# A fitted model's guesses for materials that may not exist (not calculations)

When a nickel monoaluminide (110) contact to single-layer molybdenum ditelluride is calculated with ML-r²SCAN+rVV10 with HSE06 band edges (remark: this method failed a lab check), the n-type SBH is 0.54 eV.
When an arsenic(01-12) contact to single-layer palladium disulfide is calculated with ML-r²SCAN+rVV10 with HSE06 band edges (remark: this method failed a lab check), the n-type SBH is 0.58 eV.